Rough figures, taken from calculations and perturbed at random

approximate HSE gives the O_i–B_C complex in 4H-silicon carbide [#186] a (+2/+1) thermodynamic transition level above the valence band edge of -0.99 eV.
approximate r²SCAN gives diffusion of the Se_Si-V_Si complex in diamond-cubic silicon (q = 0, unpaired electrons: 2) (remark: If the spin changes on the way, to 0 unpaired electrons, the barrier in r2SCAN could be as low as 2.00 eV; If the spin changes on the way, to 0 unpaired electrons, the barrier in HSE06 could be as low as 2.01 eV) a barrier to long-range migration in three dimensions of 2.23 eV.
approximate HSE predicts that the Li_i–S_O complex in β-gallium(III) oxide (remark: S_O–Li_i(+5) may not be converged; S_O(+4) may not be converged; the host may rearrange around S_O(+4)) has an E_bind (> 0 is attractive) for (S_O-Li_i)••••• formed from S_O•••• + Li_i• of -1.22 eV.
approximate r²SCAN predicts that vanadium migration by the interstitial mechanism in LaAlO3 [R-3c] (rhombohedral, charge +2, unpaired electrons: 3) has a migration energy barrier along the [1 2 -1] direction of 0.72 eV.
approximate HSE gives the V_N–Be_B complex in hexagonal boron nitride an E_bind (> 0 is attractive) for (Be_B-V_N)× formed from Be_B′ + V_N• of 2.93 eV.
approximate HSE gives the Ta_Zr–Ge_Zr complex in monoclinic zirconium dioxide [#14] an E_bind (> 0 is attractive) for neutral pair from neutral constituents of 0.64 eV.
approximate HSE gives the H_i–F_i complex in bixbyite indium(III) oxide [#206] (remark: F_i can rearrange into a lower defect) an E_bind (> 0 is attractive) for (F_i-H_i)× formed from F_i′ + H_i• of 0.83 eV.
approximate HSE gives Si on Hf's site next to Zr on Hf's site in monoclinic HfO2 [P21/c] an E_bind (> 0 is attractive) for neutral pair from neutral constituents of -0.07 eV.
approximate HSE predicts that the V_O–Al_Si complex in zircon-type hafnium orthosilicate has an E_bind (> 0 is attractive) for (Al_Si-V_O)× formed from Al_Si′ + V_O• of 0.93 eV.
approximate HSE gives the V_Se–Nb_W complex in 2H-tungsten diselenide an E_bind (> 0 is attractive) for neutral pair from neutral constituents of 0.09 eV.
approximate r²SCAN predicts that K_i diffusion in zinc blende cadmium telluride (q = +1) has a barrier to long-range migration in three dimensions of 0.74 eV.
approximate HSE predicts that a N_S center in molybdenite (molybdenum disulphide) [#194] has a (0/−1) thermodynamic transition level above the valence band edge of -0.2 eV.